Machine-learning estimates for known or invented materials.

Formula & Space group & Case & Functional & Remark & Result \\
\hline
monoclinic Y$_2$O$_2$(SO$_4$) (yttrium oxysulfate) & C2/c, #15 & (310) face & ML-r²SCAN & - & IP 6.97 eV \\
Hg$_{0.25}$Zn$_{0.75}$S$_{0.0625}$Te$_{0.9375}$/AlSb$_{0.625}$As$_{0.375}$ heterostructure (substrate: GaSb(001)) & - & - & ML-HSE06 with spin–orbit coupling & this method failed a lab check & barrier height for holes going from Hg$_{0.25}$Zn$_{0.75}$S$_{0.0625}$Te$_{0.9375}$ to AlAs$_{0.375}$Sb$_{0.625}$ -0.06 eV \\
orthorhombic Cu$_4$Mn$_3$Ni & Pmmm, #47 & - & ML-r²SCAN & - & Drude plasma energy ħΩ_p 4.64 eV \\
tetragonal CrO$_8$Th$_4$ & P$\bar{4}$, #81 & - & ML-r²SCAN & - & E$_f$ -3.62 eV per atom \\
trigonal HfO$_{16}$Sr$_8$Te$_3$ & P$\bar{3}$, #147 & - & ML-r²SCAN & without LO-TO splitting & top zone-centre optical mode 759 1/cm \\
amorphous W74Al18Si8 & - & - & ML-r²SCAN & a learned potential made the glass; the modulus is about 15% above a fully relaxed glass's & elastic modulus 217 GPa \\
Ge (110) covered by NbNi$_3$ & - & - & ML-r²SCAN & - & interfacial energy 0.69 J m-2 \\
Cmcm BaZnOS(010) on P63/mmc La(0001) & - & - & ML-r2SCAN+rVV10 & this method failed a lab check & ideal work of separation (W$_{sep}$) 1.29 J m-2 \\
hexagonal C$_3$GeNb$_4$ & P6$_3$/mmc, #194 & - & ML-r²SCAN & - & Drude plasma energy ħΩ_p 4.38 eV \\
monoclinic NaO$_{12}$P$_4$Tb & P2$_1$/c, #14 & - & ML-G0W0 with spin-orbit coupling & 4f levels left out & predicted band gap E$_g$ 9.37 eV \\
monolayer ZrNCl on Sb(0001) & - & - & ML-r2SCAN+rVV10 with HSE06 band edges & this method failed a lab check & n-type barrier height 0.22 eV \\
La3BaSe2 & Immm & (010) surface & ML-r²SCAN & - & WF 2.33 eV \\
tetragonal CoNi$_2$Zn & I4/mmm, #139 & - & ML-r²SCAN & - & Drude plasma energy ħΩ_p 6.13 eV \\
CuAu(101) on Ti2N(110) (anti-rutile structure) & - & - & ML-r2SCAN+rVV10 & this method failed a lab check & separation work 3.18 J m-2 \\
tetragonal AsIr$_4$Mg$_3$ & I4/mmm, #139 & - & ML-r²SCAN & - & predicted band gap E$_g$ 0.00 eV \\
VIr3 & Pm-3m & - & ML-r²SCAN & without LO-TO splitting & top zone-centre optical mode 204 1/cm \\
cubic Y$_2$O$_3$ (110) on top of cubic Si (111), lattice match 4 & - & - & ML-r2SCAN+rVV10 & this method failed a lab check & ideal work of separation (W$_{sep}$) 1.80 J m-2 \\
monoclinic Fe$_3$InNi$_2$O$_{12}$Pb$_2$ & P2$_1$, #4 & at 300 K & ML-r2SCAN+U & - & isotopically pure lattice thermal conductivity 5.2 W m-1 K-1 \\
tetragonal Al$_5$MgNi$_3$ & I4mm, #107 & - & ML-r²SCAN & - & shear modulus G 59 GPa \\
amorphous Ta53Y25S22 oxynitride with 40% N & - & - & ML-r²SCAN & a learned potential made the glass & per-atom formation energy -2.20 eV per atom \\
PbS$_{2}$ & R$\bar{3}$m & samarium-on-lead substitution & ML-HSE & further charges may be stable; 4f levels left out & (0/+) thermodynamic transition level above the valence band edge 0.51 eV \\
Ca2PdIn12 & P4/mmm & - & ML-r²SCAN & - & E$_f$ -0.32 eV per atom \\
orthorhombic Co$_4$Ga$_9$Ir$_{11}$ & Cmmm, #65 & (010) face & an ML model of the study of adsorption in HSE06 (starting from r2SCAN+rVV10's structures) & - & HSE06 adsorption energy of S -1.60 eV \\
monoclinic GaLuO$_4$Zn & P2/m, #10 & (001) face & ML-r²SCAN & - & IP 6.72 eV \\